Estimates, from a fitted model

For each compound: ML-estimated Debye temperature Θ_D [K]; ML-estimated total thermal conductivity [W/mK]; ML-estimated bulk modulus B [GPa]
HfZrCuB₆W₂: 534 23 245
GdTlPd4: 214 14 130
As11P4S22: 190 1.6 12.6
TmCuGe₂: 304 19 98
NaAs₂: 223 1.3 25.6
TmAl₂Si₂ (space group P3̄m1): 381 39 86
Tb₂Mn₉Ge₆Te₁₈Se₂: 193 0.80 37.5
HoSb2: 218 12 63